Surrogate-model predictions for known or invented materials (not simulated directly):

formula, functional, remark, n-type Schottky barrier [eV]
Gd3Si5 on Ge(111), ML-r2SCAN with HSE06 band edges, this method failed a lab check; 4f levels left out, 0.29
HfSi/GaN(000-1) metal-semiconductor junction, ML-r2SCAN with HSE06 band edges, this method failed a lab check, 0.50
PdCoO2/4H-SiC(0001) metal-semiconductor junction, ML-r2SCAN with HSE06 band edges, this method failed a lab check, 1.70
NiSb2/CdSe(0001) metal-semiconductor junction, ML-r2SCAN with HSE06 band edges, this method failed a lab check, 0.11
Sc2Pt on GaN(000-1), ML-r2SCAN with HSE06 band edges, this method failed a lab check, 0.52
ZrH/Si(100) metal-semiconductor junction, ML-r2SCAN with HSE06 band edges, this method failed a lab check, 0.23
V3Rh/InGaP2(110) metal-semiconductor junction, ML-r2SCAN with HSE06 band edges, this method failed a lab check, 0.81
Hf2Ga on β-Ga2O3(100), ML-r2SCAN with HSE06 band edges, this method failed a lab check, 0.05